Al9Fe3Sr (C2/m) by ML-DFT (r2SCAN) => degree of spin polarization of the current 36 %